- Na3WO4Cl [P4/nmm], Vac_Na defect, at the allowed chemical potentials that minimize its formation energy: ML-r2SCAN with HSE06 band edges (remark: further charges may be stable) defect formation enthalpy with the Fermi energy at midgap 0.48 eV
- Ag2HgGeS4 [Pc], Sb_Ge defect, at the allowed chemical potentials that minimize its formation energy: ML-r2SCAN with HSE06 band edges (remark: further charges may be stable) defect formation enthalpy with the Fermi energy at midgap 0.40 eV
- K2PdF6 [Pmc21], interstitial F, in the growth that favours it most: ML-r2SCAN with HSE06 band edges (remark: further charges may be stable) defect formation enthalpy with the Fermi energy at midgap 1.85 eV
- CuCa2GaTe4 [I-42m], Ge_Te defect, at the allowed chemical potentials that minimize its formation energy: ML-r2SCAN with HSE06 band edges (remark: further charges may be stable) defect formation enthalpy with the Fermi energy at midgap 2.42 eV
- Cd4TeSeS2 [I-42m], Pr on Cd's site, in the growth that favours it most: ML-r2SCAN+rVV10 with HSE06 band edges (remark: further charges may be stable) defect formation enthalpy with the Fermi energy at midgap 0.82 eV
- HgCd7Te8 [F-43m], Ti_Cd defect, at the allowed chemical potentials that minimize its formation energy: ML-r2SCAN+rVV10 with HSE06 band edges (remark: further charges may be stable) defect formation enthalpy with the Fermi energy at midgap 1.25 eV
- Si [Cmcm], Sb_Si defect, at the allowed chemical potentials that minimize its formation energy: ML-r2SCAN with HSE06 band edges (remark: further charges may be stable) defect formation enthalpy with the Fermi energy at midgap 0.66 eV
- Ag2Bi2Se3S [C2], Se_S defect, at the allowed chemical potentials that minimize its formation energy: ML-r2SCAN+rVV10 with HSE06 band edges (remark: further charges may be stable) defect formation enthalpy with the Fermi energy at midgap -0.02 eV